Surrogate-model predictions

{"compound": "hexagonal Co(0001) on LuPd(110)", "method": "surrogate r²SCAN+rVV10", "work of separation [J/m2]": 3.1}
{"compound": "HfSi₂(021) on GdScO₃(100)", "method": "surrogate r²SCAN+rVV10", "remark": "this method failed a lab check: work of separation", "work of separation [J/m2]": 1.3}
{"compound": "R-3m KDyS2(10-14) on R-3m RbYS2(10-14)", "method": "surrogate r²SCAN+rVV10", "work of separation [J/m2]": 1.1}
{"compound": "Li(110) on NiSi₂(111)", "method": "surrogate r²SCAN+rVV10", "work of separation [J/m2]": 2.2}
{"compound": "LiCl(100) on La₂O₂Se(01-11)", "method": "surrogate r²SCAN+rVV10", "work of separation [J/m2]": 0.4}
{"compound": "TaO₂(101) on MgTe(10-10)", "method": "surrogate r²SCAN+rVV10", "remark": "this method failed a lab check: work of separation", "work of separation [J/m2]": 0.6}
{"compound": "Ni₂In₃(10-10) on hexagonal Co(10-10)", "method": "surrogate r²SCAN+rVV10", "work of separation [J/m2]": 2.9}
{"compound": "Nb₃Ge(100) on TlCl(100)", "method": "surrogate r²SCAN+rVV10", "remark": "this method failed a lab check: work of separation", "work of separation [J/m2]": 1}
{"compound": "F-43m GaSb(110) on F-43m TiCoSb(110)", "method": "surrogate r²SCAN+rVV10", "work of separation [J/m2]": 2.4}
{"compound": "Nb₃Si(100) on Nb₃Pt(100)", "method": "surrogate r²SCAN+rVV10", "work of separation [J/m2]": 4.9}
{"compound": "BaAgP(0001) on tetragonal BaTiO₃(210)", "method": "surrogate r²SCAN+rVV10", "work of separation [J/m2]": 1.1}
{"compound": "Pm-3m HoMg(100) on P-31c Ti3O(10-11)", "method": "surrogate r²SCAN+rVV10", "work of separation [J/m2]": 2.9}